{"compound": "amorphous (Ga2O3)0.205(ZnO)0.325(WO3)0.253(SnO2)0.217", "method": "ML-r2SCAN+rVV10", "remark": "a learned potential made the glass", "formation energy [eV/atom]": -1.93}
{"compound": "Ni49Al27Y20Ta4 glass (at.%)", "method": "ML-r2SCAN", "remark": "a learned potential made the glass", "formation energy [eV/atom]": -0.40}
{"compound": "Ti38Cr28Al20Nb14 glass (at.%)", "method": "ML-r2SCAN", "remark": "a learned potential made the glass", "formation energy [eV/atom]": 0.09}
{"compound": "amorphous (WO3)0.616(HfO2)0.303(Ta2O5)0.081", "method": "ML-r2SCAN+rVV10", "remark": "a learned potential made the glass", "formation energy [eV/atom]": -2.69}
{"compound": "amorphous Sn31Se69 (at.%)", "method": "ML-r2SCAN+rVV10", "remark": "a learned potential made the glass", "formation energy [eV/atom]": -0.25}
{"compound": "amorphous Si83P10Ni7 oxide", "method": "ML-r2SCAN+rVV10", "remark": "a learned potential made the glass", "formation energy [eV/atom]": -2.85}
{"compound": "amorphous (ZnO)0.93(Na2O)0.07", "method": "ML-r2SCAN+rVV10", "remark": "a learned potential made the glass", "formation energy [eV/atom]": -1.54}
{"compound": "amorphous As20Te45Se35 (at.%)", "method": "ML-r2SCAN+rVV10", "remark": "a learned potential made the glass", "formation energy [eV/atom]": 0.07}
{"compound": "amorphous Hf12Si88 (at.%)", "method": "ML-r2SCAN", "remark": "a learned potential made the glass", "formation energy [eV/atom]": 0.15}
{"compound": "W57Ta23Ni20 glass (at.%)", "method": "ML-r2SCAN", "remark": "a learned potential made the glass", "formation energy [eV/atom]": 0.24}
{"compound": "amorphous (TiO2)0.65(HfO2)0.25(BaO)0.1", "method": "ML-r2SCAN+rVV10", "remark": "a learned potential made the glass", "formation energy [eV/atom]": -3.46}
{"compound": "amorphous (Al2O3)0.252(La2O3)0.227(Bi2O3)0.202(SiO2)0.319", "method": "ML-r2SCAN+rVV10", "remark": "a learned potential made the glass", "formation energy [eV/atom]": -2.91}
{"compound": "amorphous Ti53Si47 (at.%)", "method": "ML-r2SCAN", "remark": "a learned potential made the glass", "formation energy [eV/atom]": -0.48}
{"compound": "amorphous Hf0.71Al0.29O1.05N0.54", "method": "ML-r2SCAN+rVV10", "remark": "a learned potential made the glass", "formation energy [eV/atom]": -2.87}
{"compound": "amorphous Hf67Y13Ba12Al8 oxide", "method": "ML-r2SCAN+rVV10", "remark": "a learned potential made the glass", "formation energy [eV/atom]": -3.69}
{"compound": "amorphous Sn25Te52S23 (at.%)", "method": "ML-r2SCAN+rVV10", "remark": "a learned potential made the glass", "formation energy [eV/atom]": -0.09}
{"compound": "amorphous As41Te31Se28 (at.%)", "method": "ML-r2SCAN+rVV10", "remark": "a learned potential made the glass", "formation energy [eV/atom]": 0.06}
{"compound": "amorphous Si70Ca20B10 oxynitride with 77% N", "method": "ML-r2SCAN+rVV10", "remark": "a learned potential made the glass", "formation energy [eV/atom]": -1.56}
{"compound": "amorphous Hf68Al20Si12 oxide", "method": "ML-r2SCAN+rVV10", "remark": "a learned potential made the glass", "formation energy [eV/atom]": -3.54}
{"compound": "Co67B17P16 glass (at.%)", "method": "ML-r2SCAN", "remark": "a learned potential made the glass", "formation energy [eV/atom]": -0.11}
{"compound": "amorphous ZrO2–GeO2–TiO2 (66 mol% ZrO2, 26 mol% GeO2, 8 mol% TiO2)", "method": "ML-r2SCAN+rVV10", "remark": "a learned potential made the glass", "formation energy [eV/atom]": -3.13}
{"compound": "amorphous B37Sn42S21", "method": "ML-r2SCAN+rVV10", "remark": "a learned potential made the glass", "formation energy [eV/atom]": -0.04}
{"compound": "amorphous Sr0.67Al0.33O0.82N0.23", "method": "ML-r2SCAN+rVV10", "remark": "a learned potential made the glass", "formation energy [eV/atom]": -2.64}
{"compound": "amorphous Sb28Ge20Ag21Te31", "method": "ML-r2SCAN+rVV10", "remark": "a learned potential made the glass", "formation energy [eV/atom]": 0.08}
{"compound": "amorphous Si47Al46Zr7 oxynitride with 34% N", "method": "ML-r2SCAN+rVV10", "remark": "a learned potential made the glass", "formation energy [eV/atom]": -2.42}
{"compound": "amorphous Sn70Al24Zn6 oxide", "method": "ML-r2SCAN+rVV10", "remark": "a learned potential made the glass", "formation energy [eV/atom]": -2.04}
{"compound": "amorphous Al49Te40Se11 (at.%)", "method": "ML-r2SCAN+rVV10", "remark": "a learned potential made the glass", "formation energy [eV/atom]": -0.43}
{"compound": "amorphous (Al2O3)0.923(HfO2)0.077", "method": "ML-r2SCAN+rVV10", "remark": "a learned potential made the glass", "formation energy [eV/atom]": -3.25}
{"compound": "amorphous (SiO2)0.832(B2O3)0.081(ZrO2)0.086", "method": "ML-r2SCAN+rVV10", "remark": "a learned potential made the glass", "formation energy [eV/atom]": -2.95}
{"compound": "amorphous Ba0.56Si0.44O1.16N0.19", "method": "ML-r2SCAN+rVV10", "remark": "a learned potential made the glass", "formation energy [eV/atom]": -2.91}
{"compound": "amorphous ZnO–In2O3–SnO2 (46.6 mol% ZnO, 22.7 mol% In2O3, 30.7 mol% SnO2)", "method": "ML-r2SCAN+rVV10", "remark": "a learned potential made the glass", "formation energy [eV/atom]": -1.70}
{"compound": "amorphous Ge28Ag36Se22Te14", "method": "ML-r2SCAN+rVV10", "remark": "a learned potential made the glass", "formation energy [eV/atom]": -0.01}